{"compound": "CuZn(110)/pentatitanium trisilicide (10−10)", "method": "ML-r2SCAN+rVV10", "interfacial separation [Å]": 1.77}
{"compound": "cerium(111)/calcium fluoride (111)", "method": "ML-r2SCAN+rVV10", "interfacial separation [Å]": 2.58}
{"compound": "Ag(001) on ZrSi2(001) (C49 structure)", "method": "ML-r2SCAN+rVV10", "interfacial separation [Å]": 1.92}
{"compound": "Ru(0001) on ZnAl2O4(001) (spinel structure)", "method": "ML-r2SCAN+rVV10", "interfacial separation [Å]": 2.18}
{"compound": "silver(001)/TiO2-ended strontium titanate (001)", "method": "ML-r2SCAN+rVV10", "interfacial separation [Å]": 2.40}
{"compound": "Ag(111) on MoSi2(001) (molybdenum disilicide structure)", "method": "ML-r2SCAN+rVV10", "interfacial separation [Å]": 2.16}
{"compound": "chromium(110)/iridium oxide (110)", "method": "ML-r2SCAN+rVV10", "interfacial separation [Å]": 1.18}
{"compound": "bismuth(0001)/B-ended titanium diboride (0001)", "method": "ML-r2SCAN+rVV10", "interfacial separation [Å]": 2.25}
{"compound": "AgMg(110) on Sr-ended SrHfO3(010) (orthorhombic perovskite structure)", "method": "ML-r2SCAN+rVV10", "interfacial separation [Å]": 2.65}
{"compound": "antimony(0001)/ditungsten carbide (101)", "method": "ML-r2SCAN+rVV10", "interfacial separation [Å]": 1.93}
{"compound": "ruthenium aluminide (110)/N-ended tungsten carbide-type tantalum nitride (0001)", "method": "ML-r2SCAN+rVV10", "interfacial separation [Å]": 1.51}
{"compound": "strontium(111)/magnesium aluminate (001)", "method": "ML-r2SCAN+rVV10", "interfacial separation [Å]": 2.49}
{"compound": "yttrium(0001)/N-ended Ti3AlN(111)", "method": "ML-r2SCAN+rVV10", "interfacial separation [Å]": 1.48}
{"compound": "ruthenium aluminide (110)/pentamolybdenum trisilicide (101)", "method": "ML-r2SCAN+rVV10", "interfacial separation [Å]": 1.87}
{"compound": "nickel(111)/Al-ended Ta2AlC(0001)", "method": "ML-r2SCAN+rVV10", "interfacial separation [Å]": 2.00}
{"compound": "Cu3Au(111)/tungsten monoboride (112)", "method": "ML-r2SCAN+rVV10", "interfacial separation [Å]": 1.77}
{"compound": "Al(001) on V-ended SrVO3(001) (cubic perovskite structure)", "method": "ML-r2SCAN+rVV10", "interfacial separation [Å]": 1.66}
{"compound": "Ag(001) on Ta2C(01−12) (anti-CdI2 structure)", "method": "ML-r2SCAN+rVV10", "interfacial separation [Å]": 1.84}
{"compound": "silver(111)/ceria(111)", "method": "ML-r2SCAN+rVV10", "interfacial separation [Å]": 2.26}
{"compound": "molybdenum(110)/tantalum carbide (001)", "method": "ML-r2SCAN+rVV10", "interfacial separation [Å]": 1.84}
{"compound": "CuAu(101) on Sr-ended SrHfO3(101) (orthorhombic perovskite structure)", "method": "ML-r2SCAN+rVV10", "interfacial separation [Å]": 2.49}
{"compound": "titanium aluminide (101)/Si-ended ruthenium monosilicide (111)", "method": "ML-r2SCAN+rVV10", "interfacial separation [Å]": 1.88}
{"compound": "iridium(111)/rhenium diboride (11−20)", "method": "ML-r2SCAN+rVV10", "interfacial separation [Å]": 1.93}
{"compound": "Nb(110) on BaO-ended BaTiO3(001) (cubic perovskite structure)", "method": "ML-r2SCAN+rVV10", "interfacial separation [Å]": 2.46}